Q: What does ML-r2SCAN give for trigonal Sr$_{3}$Ga$_{3}$TaGe$_{2}$O$_{14}$ (P321)?
A: The clamped-ion dielectric permittivity ε(∞) is 3.4.

Task: estimate the ML-r2SCAN result for RaSnGe2O6 (Cmcm).
Answer: clamped-ion dielectric permittivity ε(∞) 3.5

Q: What does ML-r2SCAN give for monoclinic Li$_{4}$Sr$_{3}$Ge$_{2}$N$_{6}$ (C2/m)?
A: The clamped-ion dielectric permittivity ε(∞) is 5.0.

Q: What does ML-r2SCAN give for monoclinic Be$_{3}$ZnSi$_{2}$As$_{2}$ (P2/m)?
A: The clamped-ion dielectric permittivity ε(∞) is 14.

Q: What does ML-r2SCAN give for Os3Al2Ge3 (P-4n2)?
A: The ε$_{∞}$ (r2SCAN) is 20.

Q: What does ML-r2SCAN give for Li6WN4 (P42/nmc)?
A: The clamped-ion dielectric permittivity ε(∞) is 4.5.

Q: What does ML-HSE06 give for Cu5O2(TaO4)2 (P-1)?
A: The clamped-ion dielectric permittivity ε(∞) is 4.3.

Q: What does ML-HSE06 give for BiTaO4 (C2/c)?
A: The clamped-ion dielectric permittivity ε(∞) is 5.4.